Estimates, from a fitted model

Table. ML-estimated enthalpy of formation from the elements [eV/atom].
Cu5Te3 | -0.15
Ta3NaS2 | -0.84
magnesium hexafluorostannate (MgSnF6) | -3.20
Gd3Fe8 | -0.09
Ce2ZnN3 | -1.43
WC3O3 | -0.81
cesium selenide (Cs2Se) (#225) | -1.31
BaH4SO6 | -1.75
SnKZn4 | -0.15
YPd | -0.86
LaN2 | -1.05
MoSiO4 | -2.51
Ge2Pd5 | -0.51
Mg5Au6 | -0.51
BaBr4Tl2 | -1.56
V3Ir0.7Rh4.3 | -0.37
RbHgCl3 | -1.41
CoAg2SnS4 | -0.40
Li16.42Si2.4Ge1.6 | -0.27
SnS1.57Se0.43 | -0.52
Sm3Eu2Ta3O14 | -3.54
Ge0.93Sn0.07 (#194) | 0.00
HfPd0.05Ru0.95 (#221) | -0.88
Ba2MoO5 (#62) | -2.80